crystal & symmetry & theory & remark & highest zone-center phonon [cm-1] \\
\hline
Ba2Hg(BO3)2 & Pnnm & ML-r²SCAN0 & without LO-TO splitting & 1408 \\